# Output of a DFT surrogate for known or invented materials (not calculations)

Ba0.5Pb0.5TiO3/PbHfO3 heterostructure, coherently strained to (001)-oriented BaTiO3
functional: an ML model of a dielectric-dependent hybrid+SOC
remark: this method failed a lab check
conduction band discontinuity ΔE_c (positive if higher in PbHfO3): 0.39 eV

SrFeO3 (Pm-3m), (100) surface
functional: ML-BEEF-vdW, on RPBE's structures
adsorption energy ΔE_H calculated with the BEEF-vdW functional: -1.30 eV

Cd(0001) on MgGa2O4(001) (spinel structure)
functional: ML-r2SCAN+rVV10 with HSE06 band edges
Schottky barrier height for electrons: 1.22 eV

orthorhombic inverse perovskite Sr3SiO(100) covered by trigonal MgBe2N2(10-11)
functional: ML-r2SCAN+rVV10
remark: this method failed a lab check
work per unit area to separate the interface into two free surfaces: 0.54 J m-2